Estimated by a model fitted to DFT

[ML-HSE06] diamond cubic Si (Fd-3m), As at a Si site paired with interstitial Cu: binding energy (positive if they attract) (As_Si(+1) + Cu_i(0) + e⁻ → As_Si–Cu_i(0)) = 0.43 eV